{"compound": "Pd4AuGa", "space_group": "Cmmm, no. 65", "method": "ML-r²SCAN", "remark": "without LO-TO splitting", "highest optical phonon frequency at Γ [cm⁻¹]": 219}
{"compound": "BaBiO2F", "space_group": "P21/m, no. 11", "method": "ML-r²SCAN", "remark": "without LO-TO splitting", "highest optical phonon frequency at Γ [cm⁻¹]": 578}
{"compound": "LaGeF7", "space_group": "P21/c", "method": "ML-r²SCAN", "remark": "without LO-TO splitting", "highest optical phonon frequency at Γ [cm⁻¹]": 665}
{"compound": "Sn3Sb", "space_group": "P-4m2, no. 115", "method": "ML-r²SCAN", "remark": "without LO-TO splitting", "highest optical phonon frequency at Γ [cm⁻¹]": 170}